Estimated by a model fitted to DFT

surrogate r²SCAN+rVV10 predicts that Mo(110) (Im-3m) on BaS(100) (Fm-3m) (remark: this method failed a lab check: work of separation) has a work of separation of 1.2 J/m².